Estimated by a model fitted to DFT

baddeleyite-type HfO2, nickel–cadmium defect pair (Ni_i–Cd_Hf); ML-HSE06; pair binding energy for n-type limit, EF = Ec (> 0 is attractive): 0.11 eV
Si, nickel–platinum defect pair (Ni_i–Pt_Si); estimated HSE06; pair binding energy for Pt_Si′ + Ni_i^× ⇌ (Pt_Si-Ni_i)′ (> 0 is attractive): 0.55 eV